Crystal & Method & Remark & Formation energy [eV atom⁻¹] \\
\hline
amorphous Ta45Zr26Mg24Si5 oxynitride with 9% N & ML-r2SCAN+rVV10 & a learned potential made the glass & -3.04 \\
amorphous Si-Hf-Y-O-N (cation ratio Si:Hf:Y = 67:21:12, N/(N+O) = 0.66) & ML-r2SCAN+rVV10 & a learned potential made the glass & -1.92 \\
Mo–Nb–B glass (72 at.% Mo, 8 at.% Nb and 20 at.% B) & ML-DFT (r2SCAN) & a learned potential made the glass & 0.09 \\
amorphous Ga–Ge–Te–S (19 at.% Ga, 43 at.% Ge, 16 at.% Te and 22 at.% S) & ML-r2SCAN+rVV10 & a learned potential made the glass & -0.16 \\
amorphous Mo–B–N (52 at.% Mo, 29 at.% B and 19 at.% N, density 2.398 g/cm³) & ML-r2SCAN+rVV10 & a learned potential made the glass & -0.09 \\
Sc–Cr–B glass (56 at.% Sc, 22 at.% Cr and 22 at.% B) & ML-DFT (r2SCAN) & a learned potential made the glass & 0.01 \\
amorphous Si–As–Sb–Se (7 at.% Si, 41 at.% As, 23 at.% Sb and 29 at.% Se) & ML-r2SCAN+rVV10 & a learned potential made the glass & -0.03 \\
amorphous Ni30B59W11 & ML-DFT (r2SCAN) & a learned potential made the glass & -0.03 \\
amorphous La₀.₃₅Hf₀.₃₄Ge₀.₁₉Nb₀.₁₂Ox & ML-r2SCAN+rVV10 & a learned potential made the glass & -3.27 \\
Ta–Si glass (68 at.% Ta and 32 at.% Si) & ML-r2SCAN+rVV10 & a learned potential made the glass & -0.26 \\
amorphous Ta₀.₆₃Al₀.₂₉Ti₀.₀₈Ox & ML-r2SCAN+rVV10 & a learned potential made the glass & -3.09 \\
amorphous Ge–Te–S (18 at.% Ge, 16 at.% Te and 66 at.% S) & ML-r2SCAN+rVV10 & a learned potential made the glass & -0.09 \\
amorphous Ga–B–N (7 at.% Ga, 58 at.% B and 35 at.% N, density 2.116 g/cm³) & ML-r2SCAN+rVV10 & a learned potential made the glass & -0.54 \\
amorphous La₀.₅₂Ta₀.₃₃Si₀.₁₅Ox & ML-r2SCAN+rVV10 & a learned potential made the glass & -3.46 \\
Co–Al–Si glass (71 at.% Co, 19 at.% Al and 10 at.% Si) & ML-DFT (r2SCAN) & a learned potential made the glass & -0.12 \\
amorphous Si–Sb–Te–S (21 at.% Si, 35 at.% Sb, 23 at.% Te and 21 at.% S) & ML-r2SCAN+rVV10 & a learned potential made the glass & -0.14 \\